Calculated results with some random noise added

When a nearest-neighbor pair of As replacing a Si atom and substitutional Al on the Si sublattice in 4H-SiC (P63mc) is calculated with approximate HSE06, the neutral-state association energy is 3.04 eV.
We ran approximate HSE06 on the first-neighbour pair formed by one F atom in an interstitial position and the As_Si substitutional defect in alpha-quartz SiO2 (P3221) (remark: F_i can rearrange into a lower defect) and found that its binding energy (positive if they attract) (As_Si(+1) + F_i(0) → As_Si–F_i(+1)) is -0.35 eV.
When a complex of N in place of one O atom and substitutional Y on the Zr sublattice in Hf0.5Zr0.5O2 in hafnia's polar orthorhombic form, with Hf and Zr in alternate (001) planes is calculated with approximate HSE06, the binding energy (positive if they attract) (N_O(+4) + Y_Zr(-1) → N_O–Y_Zr(+3)) is 0.9 eV.
When a complex of magnesium substituting for aluminum and nitrogen substituting for oxygen in θ-Al2O3 is calculated with approximate HSE06 (remark: Mg_Al–N_O(+3) has rearranged away from the named sites; the host may rearrange around Mg_Al–N_O(+3)), the energy of the +3/+2 transition above the valence band top is 0.62 eV.
When mobile interstitial Au, q = +1 in zinc-blende GaAs is calculated with approximate r2SCAN, the kinetic barrier to long-range diffusion (in all three dimensions) is 0.33 eV.
We ran approximate HSE06 on the first-neighbour pair formed by a vacant O site and Al at a site normally held by Hf in HfO2 (Pca21) and found that its complex binding energy for total charge -1 is 0.51 eV.
When Y occupying one Ti site adjacent to substitutional Y on the Ti site in anatase TiO2 is calculated with approximate HSE06, the binding energy for Y_Ti(0) + Y_Ti(0) → Y_Ti–Y_Ti(0) is 0.37 eV.
We ran approximate HSE06 on Cl substituting for O paired with Ga replacing a Zr atom in monoclinic ZrO2 and found that its complex binding energy with E_F at the conduction band's bottom is 1.76 eV.
When a complex of Ca replacing a Ga atom and a Fe atom occupying a Ga site in beta-Ga2O3 is calculated with approximate HSE06, the binding energy (positive if they attract) (Fermi level at mid-gap) is -0.23 eV.